A fitted model's guesses for possibly hypothetical materials (not simulated directly)

Compound, Space group, System, Functional, Migration energy barrier [eV]
triclinic C10H10BrO5P, P-1, "migration of the O vacancy, ion charge: -2, path: the easiest", ML-r2SCAN on a learned potential's paths, 0.97
tetragonal AuRhPd5Ag3, P-4m2, "Au hopping between interstitial positions, path: the easiest", ML-r2SCAN on a learned potential's paths, 0.45
tetragonal lutetium orthovanadate, I41/amd, "O hopping between interstitial positions, path: the easiest", ML-HSE06 on a learned potential's paths, 0.77
monoclinic Co2Zr2Ge2C, C2/m, "migration of the Ge vacancy, path: the easiest", ML-r2SCAN on a learned potential's paths, 1.23
monoclinic Co2Ca2CP2, C2/m, "migration of the Ca vacancy, path: the easiest", ML-r2SCAN on a learned potential's paths, 1.28
triclinic Zn8SrRa3Te5S7, P-1, "Zn hopping between interstitial positions, ion charge: 2, path: the easiest", ML-HSE06 on a learned potential's paths, 0.60
La2CoScO6, P21/c, "Co migration by the interstitial mechanism, charge: 2, path: the easiest", ML-r2SCAN on a learned potential's paths, 1.20
cubic PdZr3, Pm-3n, "migration of the Zr vacancy, path: the easiest", ML-r2SCAN on a learned potential's paths, 0.41
orthorhombic magnesium chloride, Pnma, "migration of the Mg vacancy, ion charge: 2, path: the easiest", ML-r2SCAN+rVV10 on a learned potential's paths, 0.75
orthorhombic AlPdTm, Pnma, "Tm hopping between interstitial positions, path: the easiest", ML-r2SCAN on a learned potential's paths, 0.81
δ-holmium(III) sulfide, -, "Ho hopping between interstitial positions, ion charge: 1, path: the easiest", ML-HSE06 on a learned potential's paths, 1.79
rhombohedral Zn4CdS5, R3m, "S hopping between interstitial positions, path: the easiest", ML-r2SCAN on a learned potential's paths, 0.41
cubic As3PdN, Pm-3m, "migration of the N vacancy, path: the easiest", ML-r2SCAN on a learned potential's paths, 1.54
YLuP2O8, Pm, "Lu migration by the vacancy mechanism, charge: 3, path: the easiest", ML-HSE06 on a learned potential's paths, 2.61
HgCdSi2As4, P2221, "Si migration by the vacancy mechanism, charge: 3, path: the easiest", ML-HSE06 on a learned potential's paths, 1.47
trigonal Al3Ni2, P-3m1, "Al hopping between interstitial positions, path: the easiest", ML-r2SCAN on a learned potential's paths, 0.63